Approximate values: calculated results with some random noise added.

Going by approximate r2SCAN+rVV10 with HSE06 band edges, the conduction offset (film less substrate) for Fd-3m Ge(100) grown on I4/mmm Sr3Ti2O7(001) should be 1.0 eV.
When Sr migration by the vacancy mechanism in GeO2 (P42/mnm, rutile, on Ge's site, paired with a vacancy of Ge, charge -6) (remark: The guest and the vacancy have formal charges of one sign, so they may repel, and be kept together only by the definition) is treated with approximate r2SCAN meta-GGA, the upper bound on the migration barrier (within the (1 -1 0) plane) is about 2.95 eV.
We consider P-3m1 Ge2Sb2Te5(0001) grown on Pnma GeSe(001), for which the approximate r2SCAN+rVV10 with HSE06 band edges conduction offset (film less substrate) is about -0.74 eV.
The table lists the approximate PBE0 transition level above valence band (+2/+1) for Fe on Ga's site next to interstitial H in β-Ga2O3 (C2/m) as about 1.24 eV.
Checked the approximate HSE06 + SOC segregation energy from the bulk for sample 4 of the junction between Si0.5Ge0.5 and amorphous Ti0.62(Si,Ge)0.38 with B in place of Ge (atomic layer 1, site 4, first coordination shell: 5 Ti, 1 Ge, 1 Si) and got -0.40 eV.
As for CH on SnS, the electron barrier from the lower sheet into the upper with approximate r2SCAN+rVV10 with HSE06 band edges comes out at 1.88 eV.
What does approximate HSE06 hybrid DFT give for the migration barrier (in all three dimensions) of diffusion of interstitial Si in zinc-blende cadmium telluride (charge state 0)? about 0.17 eV.
For Nb on Ti's site next to a vacancy of O in anatase TiO2 (I41/amd), we find the approximate HSE06 hybrid DFT binding energy (positive if they attract) (between neutral defects) to be -0.4 eV.
[approximate HSE06 + SOC] The electron barrier from the first layer into the second for Al0.375Ga0.625As0.25Sb0.75/In0.25Al0.75As0.25Sb0.75 on InAs(001) is 0.38 eV.
The approximate HSE06 hybrid DFT value of the binding energy (positive if they attract) (between neutral defects) for the Sn–vacancy complex (Sn_In–V_In) in ZB indium(III) phosphide (remark: Sn_In–v_In(0) can rearrange into a lower defect; Sn_In–v_In can rearrange into a lower defect; v_In(0) can rearrange into a lower defect; the host may rearrange around v_In(0); v_In can rearrange into a lower defect) is about 1.4 eV.
According to approximate r2SCAN meta-GGA, the transition level above valence band (+7/+5) for the Al–N complex (Al_La–N_O) in hexagonal lanthanum(III) oxide (#164) (remark: the host may rearrange around Al_La–N_O(+7); Al_La–N_O(+7) may not be converged; Al_La–N_O(+5) may not be converged) equals about -0.16 eV.
The approximate HSE06 hybrid DFT data give the segregation energy (from the interior of In0.5Ga0.5As) for Sb replacing As at the interface between In0.5Al0.5As and the In0.5Ga0.5As(001) substrate (1.44·10¹⁴ at./cm²) as 0.04 eV.
For diffusion of interstitial Hf in bulk 2H-molybdenum(IV) sulfide (charge state 0) (remark: In r2SCAN a form with the displaced host atom further from the guest, or the host further rearranged, lies up to 0.3 eV below the lowest compact form; If the spin changes on the way, to 2 unpaired electrons, the barrier in r2SCAN could be as low as 1.14 eV), we find the approximate HSE06 hybrid DFT migration barrier (within the (0 0 1) plane) to be 1.6 eV.
The vacancy formation energy for diffusion of Rh-site Nb via Rh vacancies in fcc metallic rhodium, according to approximate r2SCAN meta-GGA, is 2.06 eV.
[approximate r2SCAN meta-GGA] The segregation energy (from the interior of Al0.25Ga0.75As) for N replacing As at the interface between Al0.25Ga0.75As and the GaAs(001) substrate (1.56·10¹⁴ at./cm²) is 0.0 eV.
